Surrogate-model predictions for possibly hypothetical materials (not first-principles results):

[ML-r2SCAN] a-SiO₂ with a Fe₃Mo overlayer (remark: a learned potential made the glass): W_sep (unrelaxed) = 1.66 J m-2
[ML-r2SCAN] crystalline Ta3Mg on amorphous ZrO2 (remark: a learned potential made the glass): W_sep (unrelaxed) = 3.51 J m-2
[ML-r2SCAN] a-SiO₂ with a Zn₃Al overlayer (remark: a learned potential made the glass): W_sep (unrelaxed) = 0.32 J m-2
[ML-r2SCAN] a-HfO₂ with a Cd₃Bi overlayer, with 7 O/nm² at the interface (remark: a learned potential made the glass): W_sep (unrelaxed) = 3.01 J m-2
[ML-r2SCAN] a-ZrO₂ with a Sr₃Cd overlayer (remark: a learned potential made the glass): W_sep (unrelaxed) = 2.94 J m-2
[ML-r2SCAN] largely disordered PtTl on amorphous HfO2 (remark: a learned potential made the glass): W_sep (unrelaxed) = 0.58 J m-2
[ML-r2SCAN] Pt3Pd on amorphous ZrO2 with 4.5 O/nm² between them (remark: a learned potential made the glass): W_sep (unrelaxed) = 2.15 J m-2
[ML-r2SCAN] a-ZrO₂ with a crystalline Hf₃MoC₄ overlayer, with 2 O/nm² at the interface (remark: a learned potential made the glass): W_sep (unrelaxed) = 4.33 J m-2
[ML-r2SCAN] a-HfO₂ with a crystalline ZrY overlayer (remark: a learned potential made the glass): W_sep (unrelaxed) = 4.01 J m-2
[ML-r2SCAN] a-HfO₂ with a PtLa overlayer (remark: a learned potential made the glass): W_sep (unrelaxed) = 2.69 J m-2
[ML-r2SCAN] a-HfO₂ with a Mo₃Tc overlayer (remark: a learned potential made the glass): W_sep (unrelaxed) = 2.73 J m-2
[ML-r2SCAN] crystalline AlN on amorphous HfO2 (remark: a learned potential made the glass): W_sep (unrelaxed) = 2.93 J m-2
[ML-r2SCAN] a-Al₂O₃ with a crystalline Nb₃MoC₄ overlayer (remark: a learned potential made the glass): W_sep (unrelaxed) = 1.07 J m-2
[ML-r2SCAN] largely disordered Lu on amorphous ZrO2 with 2 O/nm² between them (remark: a learned potential made the glass): W_sep (unrelaxed) = 5.53 J m-2
[ML-r2SCAN] a-ZrO₂ with a crystalline OsWN₂ overlayer (remark: a learned potential made the glass): W_sep (unrelaxed) = 2.00 J m-2
[ML-r2SCAN] a-ZrO₂ with a crystalline PtRu overlayer, with 2 O/nm² at the interface (remark: a learned potential made the glass): W_sep (unrelaxed) = 1.92 J m-2
[ML-r2SCAN] a-HfSiO₄ with a largely disordered Zr₃Ti overlayer, with 2 O/nm² at the interface (remark: a learned potential made the glass): W_sep (unrelaxed) = 2.98 J m-2
[ML-r2SCAN] a-HfO₂ with an Y₃Nb overlayer, with 4.5 O/nm² at the interface (remark: a learned potential made the glass): W_sep (unrelaxed) = 3.78 J m-2
[ML-r2SCAN] a-HfO₂ with a Ru₃Mn overlayer (remark: a learned potential made the glass): W_sep (unrelaxed) = 2.11 J m-2
[ML-r2SCAN] Ti3Nb on amorphous Al2O3 with 7 O/nm² between them (remark: a learned potential made the glass): W_sep (unrelaxed) = 2.38 J m-2
[ML-r2SCAN] a-Al₂O₃ with a largely disordered LuZr overlayer, with 4.5 O/nm² at the interface (remark: a learned potential made the glass): W_sep (unrelaxed) = 3.78 J m-2
[ML-r2SCAN] a-HfSiO₄ with a crystalline Ni₃Ir overlayer, with 2 O/nm² at the interface (remark: a learned potential made the glass): W_sep (unrelaxed) = 1.09 J m-2
[ML-r2SCAN] a-SiO₂ with a TaBi overlayer (remark: a learned potential made the glass): W_sep (unrelaxed) = 0.09 J m-2
[ML-r2SCAN] a-HfO₂ with a crystalline Ru₃Rh overlayer (remark: a learned potential made the glass): W_sep (unrelaxed) = 1.47 J m-2